These calculated values have been blurred a little, so none is exact

| Compound | System | Functional | Remark | Transition level below conduction band (0/-2) [eV] |
|---|---|---|---|---|
| m-HfO2 | Si in place of one Hf atom next to substitutional Sr on the Hf sublattice | approximate HSE06 | the host may rearrange around Si_Hf–Sr_Hf(0) | 3.66 |